- Y3Ga on amorphous SiO2: ML-DFT-r2SCAN (remark: a learned potential made the glass) ideal work of separation with unrelaxed surfaces 3.21 J m⁻²
- amorphous Ta57Nb43 oxide: ML-DFT-r2SCAN (remark: a learned potential made the glass) ε(0) 21.0
- S impurity in Ni at T = 650 K: ML-DFT-r2SCAN Gibbs free energy of grain boundary segregation -1.23 eV
- amorphous Ta90B10 oxide: ML-r²SCAN with HSE06's shift (remark: a learned potential made the glass; this method failed a lab check) predicted Tauc band gap 4.70 eV